Output of a DFT surrogate for materials that may not exist (not simulated directly):

formula, symmetry, case, functional, remark, result
Mn2FeUO6, R3, -, ML-r²SCAN+U, -, compression modulus 150 GPa
amorphous Si90N5Y5 oxynitride with 52% N, -, -, ML-r2SCAN meta-GGA, a learned potential made the glass, total dielectric constant (electronic + ionic) 7.29
tetragonal LuRuNbO₆, P4₂nm, -, ML-r2SCAN meta-GGA, -, compression modulus 210 GPa
rhombohedral Ba₆RhPt, R3, -, ML-r2SCAN meta-GGA, -, plasma frequency ω_p 1.78 eV
tetragonal Mn₃NiPdPt₃, I4̄2m, -, ML-r2SCAN meta-GGA, -, estimated energy band gap 0.00 eV
orthorhombic LaZrO₂N, Pnma, -, ML-r²SCAN+U+rVV10, -, shear modulus 96 GPa
SrSi/GaAs(110) Schottky contact, -, -, ML-r2SCAN meta-GGA, -, interfacial energy σ -0.56 J m⁻²
triclinic Y₄C₄Te, P1̄, "Y hopping between interstitial positions, path: the easiest", ML-r²SCAN on a learned potential's paths, -, activation energy for migration 0.98 eV
a-SiO₂-Y₂O₃-Al₂O₃ (molar ratio 64.9:19.6:15.5), -, -, an ML model of a learned potential, -, ρ 3.28 g/cm³
UPtSi, C2/m, "Si and Pt on each other's sites, charge: 0", ML-r2SCAN meta-GGA, -, formation energy of a close antisite pair 1.25 eV
monoclinic MoO₃, P2₁/m, Cuᵢ center, ML-HSE06 hybrid DFT, further charges may be stable, E(+1/0) - E_VBM 2.91 eV
orthorhombic Sc₄O₃, Cmmm, (1 3 0)-oriented surface, ML-r2SCAN meta-GGA, -, meta-GGA (r2SCAN) adsorption energy for *F -2.99 eV
monoclinic TeCl, C2/m, T/K = 300, ML-r²SCAN+rVV10, -, isotope-pure lattice thermal conductivity (LTC) 1.23 W/m·K
tetragonal MoPd₃, I4/mmm, -, ML-r2SCAN meta-GGA, -, enthalpy of formation -0.03 eV per atom
fcc Au(100) on a triclinic In₄Sn₃O₁₂(001) substrate, -, -, ML-r²SCAN+rVV10 with HSE06 band edges, this method failed a lab check, barrier height Φ_Bn 0.10 eV
K(110) on a V-terminated VB₂(0001) substrate, -, -, ML-r²SCAN+rVV10, this method failed a lab check, ideal work of separation 1.17 J m⁻²